Surrogate-model predictions

estimated r²SCAN+rVV10 run on Pt2Ge3(100) with a FeRh(110) overlayer finished: work of separation = 2.9 J/m²
estimated r²SCAN+rVV10 run on Pm-3m CsBr(110) on P21 Te2O5(001) finished: work of separation = 0.39 J/m²
estimated r²SCAN+rVV10 run on Pm-3m HoTl(100) on Fm-3m ScS(100) finished: work of separation = 1.86 J/m²
estimated r²SCAN+rVV10 run on RbDyO2(0001) with a SrAs(10-10) overlayer finished: work of separation = 0.31 J/m²
estimated r²SCAN+rVV10 run on Ce(001) in contact with C(111) (diamond structure) (remark: this method failed its lab check) finished: work of separation = 2.12 J/m²
estimated r²SCAN+rVV10 run on Ba2ZnO3(010) with a Ta2GaC(0001) overlayer (remark: this method failed a lab check: work of separation) finished: work of separation = 0.62 J/m²
estimated r²SCAN+rVV10 run on PdAs2(100) with a Na(110) overlayer finished: work of separation = 1.49 J/m²
estimated r²SCAN+rVV10 run on R-3c Cr2O3(01-12) on 4H SiC(11-20) finished: work of separation = 3.6 J/m²
estimated r²SCAN+rVV10 run on Si(110) with a Rh2P(111) overlayer (remark: this method failed a lab check: work of separation) finished: work of separation = 2.78 J/m²
estimated r²SCAN+rVV10 run on InAs(111)A with a UO2F2(0001) overlayer finished: work of separation = 0.48 J/m²
estimated r²SCAN+rVV10 run on Zr2InN(0001) with a NdGa2(10-12) overlayer finished: work of separation = 2.97 J/m²
estimated r²SCAN+rVV10 run on Rh(111) with a V3Ge(100) overlayer finished: work of separation = 5.19 J/m²
estimated r²SCAN+rVV10 run on Fm-3m CaS(100) on F-43m InP(100) finished: work of separation = 0.89 J/m²
estimated r²SCAN+rVV10 run on cubic GeTe(100) with a SiTe2(01-11) overlayer (remark: this method failed a lab check: work of separation) finished: work of separation = 0.25 J/m²
estimated r²SCAN+rVV10 run on ZrSiS(001) with a Co2FeAl(111) overlayer finished: work of separation = 1.86 J/m²
estimated r²SCAN+rVV10 run on CaZnF4(001) with an AgTcO4(001) overlayer finished: work of separation = 0.79 J/m²
estimated r²SCAN+rVV10 run on LaSn3(110) with a Nb5B6(010) overlayer finished: work of separation = 3.07 J/m²
estimated r²SCAN+rVV10 run on Pm-3m RuAl(110) on P63/mmc Ti2AlN(0001) finished: work of separation = 5.28 J/m²
estimated r²SCAN+rVV10 run on MnIr(101) with a ScGe(001) overlayer finished: work of separation = 3.05 J/m²
estimated r²SCAN+rVV10 run on W(110) on OsO2(110) (rutile structure) (remark: this method has passed no lab check, and failed one on pairs that react) finished: work of separation = 3.98 J/m²
estimated r²SCAN+rVV10 run on Ba(110) in contact with TaN-terminated TaN(10−11) (tungsten carbide structure) (remark: this method has passed no lab check, and failed one on pairs that react) finished: work of separation = 2.14 J/m²
estimated r²SCAN+rVV10 run on PdAs2(110) with a PtGe2(110) overlayer finished: work of separation = 1.93 J/m²
estimated r²SCAN+rVV10 run on Ti4O5(101) with a ZrIr3(110) overlayer finished: work of separation = 5.64 J/m²
estimated r²SCAN+rVV10 run on Pm-3m ZrIr3(111) on Fm-3m Xe(111) (remark: this method failed a lab check: work of separation) finished: work of separation = 0.32 J/m²
estimated r²SCAN+rVV10 run on trigonal La2O3(0001) with a FeNi3(110) overlayer (remark: this method failed a lab check: work of separation) finished: work of separation = 1.92 J/m²
estimated r²SCAN+rVV10 run on Zn(0001) in contact with Pd2Si(0001) (Fe2P type) (remark: this method has passed no lab check, and failed one on pairs that react) finished: work of separation = 2.09 J/m²
estimated r²SCAN+rVV10 run on Fm-3m Au(100) on Fm-3m KCl(100) (remark: this method failed a lab check: work of separation) finished: work of separation = 0.41 J/m²
estimated r²SCAN+rVV10 run on Bi(01-12) with a BaAg5(11-21) overlayer finished: work of separation = 1.14 J/m²
estimated r²SCAN+rVV10 run on rhombohedral Ga2O3(01-12) with a Hf5Si3(10-10) overlayer (remark: this method failed a lab check: work of separation) finished: work of separation = 3.23 J/m²
estimated r²SCAN+rVV10 run on LuS(100) with a Nb5Te4(110) overlayer finished: work of separation = 0.9 J/m²
estimated r²SCAN+rVV10 run on Im-3m Mo(110) on Pm-3m HoTl(111) finished: work of separation = 2.97 J/m²
estimated r²SCAN+rVV10 run on Cmc21 Mg2PN3(100) on P42/m La2Pd2O5(110) finished: work of separation = 1.47 J/m²